| crystal | symmetry | system | functional | defect formation energy [eV] |
|---|---|---|---|---|
| C2 Fe1 Hf4 | Cmcm, #63 | neutral C vacancy (V$_{\mathrm{C}}$), carbon chemical potential at its upper limit | ML-r2SCAN meta-GGA | 2.64 |
| As2 Cd2 Hg4 Se3 | P$\bar{3}$m1, #164 | neutral Se vacancy (V$_{\mathrm{Se}}$), selenium chemical potential at its upper limit | ML-r2SCAN+rVV10 | 1.50 |
| H3 Ir1 Sc1 | P4/mbm, #127 | neutral Sc vacancy (V$_{\mathrm{Sc}}$), scandium chemical potential at its upper limit | ML-r2SCAN meta-GGA | 2.37 |
| Al1 Ge1 W1 | C2/c, #15 | neutral W vacancy (V$_{\mathrm{W}}$), tungsten chemical potential at its upper limit | ML-r2SCAN meta-GGA | 1.55 |
| Al3 Ir1 Mo1 | Pm$\bar{3}$m, #221 | neutral Mo vacancy (V$_{\mathrm{Mo}}$), molybdenum chemical potential at its upper limit | ML-r2SCAN meta-GGA | 0.38 |
| As6 O24 Th4 Zn1 | C2, #5 | neutral O vacancy (V$_{\mathrm{O}}$), oxygen chemical potential at its upper limit | ML-r2SCAN meta-GGA | 2.10 |
| CuInO2 | P63/mmc | neutral Cu vacancy, Cu-rich | ML-r2SCAN meta-GGA | 1.25 |
| Fe1 O6 Ra2 W1 | Immm, #71 | neutral W vacancy (V$_{\mathrm{W}}$), tungsten chemical potential at its upper limit | ML-r2SCAN+U | 6.75 |